Estimates for ideal, clean interfaces

formula & theory & remark & interface separation energy [J m-2] \\
\hline
P6/mmm HfB2(11-20) on P63/mmc NiSb(0001) & ML-r2SCAN+rVV10 & - & 3.96 \\
film of cubic MgSe(100) on cubic Si(100) & ML-r2SCAN+rVV10 & - & 0.77 \\
film of cubic CsF(100) on orthorhombic Ba3P4(110) & ML-r2SCAN+rVV10 & - & 0.43 \\
film of D03 LaMg3(111) on hexagonal BeO(11-20) & ML-r2SCAN+rVV10 & this method failed a lab check: work of separation & 0.71 \\
film of cubic ScSe(100) on perovskite CaSnO3(001) & ML-r2SCAN+rVV10 & this method failed a lab check: work of separation & 2.45 \\
film of cubic LaSn3(111) on rhombohedral Sb(0001) & ML-r2SCAN+rVV10 & - & 0.69 \\
film of paraelectric BaAl2O4(0001) on orthorhombic Al4CO4(110) & ML-r2SCAN+rVV10 & - & 1.85 \\
film of C15 ScNi2(111) on tetragonal TaAs(103) & ML-r2SCAN+rVV10 & - & 3.03 \\